Estimated by a model fitted to DFT

Q: What does estimated r²SCAN+rVV10 give for HfSi(001) on a PtSi(011) substrate?
A: The separation work is 2.33 J/m2.

Task: estimate the estimated r²SCAN+rVV10 result for TaNi$_{2}$(112) on a GaSe(0001) (P6$_{3}$/mmc) substrate (remark: this method failed a lab check: work of separation).
Answer: separation work 1.09 J/m2